Surrogate-model predictions

{"compound": "CdTe", "system": "Sn atom at an interstitial site carrying total charge 0, zinc-blende", "method": "estimated r2SCAN", "migration energy [eV]": 0.62}
{"compound": "GaP", "space_group": "F-43m", "system": "B migration by the interstitial mechanism, zinc-blende, charge +3", "method": "ML-estimated r2SCAN", "migration energy [eV]": 1.28}